The following values are all machine-learning estimates of the named functional's results, rather than calculations or measurements. Some random noise has been added.

The estimated HSE06 prediction for the pairwise binding energy of the Li_Sn substitutional defect directly beside the Nb_Sn substitutional defect in SnO (remark: all defects neutral) is 0.8 eV.
Within the estimated r2SCAN approximation, the interfacial segregation energy (energy at the preferred interface site, taking the semiconductor interior as zero) for interstitial Au at the junction of AuAl2 and Si(001) (remark: an idealized interface) takes the value about -2.4 eV.
Q: What is the estimated HSE06 pair stabilization energy (energy saved by combining two neutral defects into a neutral complex) for β-Ga2O3 with N at an interstitial site sitting right next to the W_i defect? A: 5.37 eV.
The stepwise interstitial binding energy that estimated HSE06 assigns to the complex formed when the Zr_i defect joins a vacant site bordered by one Te in substitutional positions in germanium (remark: all defects neutral) is about 2.5 eV.
Here the binding energy (separated minus paired, all defects neutral) for one Ge atom in place of a host Ti atom and Hf at a site normally held by Ti side by side in rutile TiO2 is given by estimated HSE06 as 0.6 eV.
Q: What is the estimated HSE06 neutral-state binding energy for Pd at a site normally held by Ge and interstitial Na in adjacent positions in the Ge lattice? A: 1.4 eV.
If you need the neutral-state binding energy for the nearest-neighbour configuration of substitutional Cd on the Zn site and one Si atom in place of a host S atom in ZnS (F-43m), estimated HSE06 gives 0.4 eV.
[estimated r2SCAN] The segregation energy (negative when the best interface site is more stable than a site inside the semiconductor) for C at an interstitial site at the plane of contact between ZrH (relaxed from COD 1540981) and Si(110) (remark: an idealized interface) is -2.1 eV.
For the nearest-neighbour configuration of substitutional As on the W site and Ba on the W sublattice in bulk 2H-WS2, we find the estimated HSE06 binding energy (energy released when two neutral defects form a neutral pair) to be 1.1 eV.
Note that the estimated r2SCAN relaxed adhesion energy (work per area to split the interface, minimized over which surface keeps the impurity) for the CuZn(110)/GaN(10-10) (wurtzite structure) interface after the addition of 3.0 atoms of Cl per square nanometre (remark: not checked against measurements) is about 0.9 J/m2.
When an interstitial vanadium atom bound to a cluster of one Mg substituted next to a vacancy in Si (remark: all defects neutral) is treated with estimated HSE06, the binding energy of the added interstitial is 2.9 eV.
The table lists the estimated r2SCAN bulk-to-interface segregation energy for one Sn atom in place of a host Si atom at an interface site in the VNi3/Si(110) stack (remark: an idealized interface) as 0.0 eV.
This section concerns the Al_i defect trapped by the vacancy-centred Te2V cluster in Ge (remark: all defects neutral), whose interstitial-to-cluster binding energy in estimated HSE06 is 3.6 eV.
For the first-neighbour pair formed by Pd substituting for Sr and a single Y atom replacing Sr in SrTiO3, the pair binding strength (energy by which the neutral pair lies below its separate neutral constituents) at the estimated HSE06 level of theory is 0.3 eV.
Checked the estimated HSE06 binding energy (neutral pair relative to its separate neutral parts, positive if bound) for the Sc_B substitutional defect directly beside B at an interstitial site in BN (F-43m) and got about 0.4 eV.
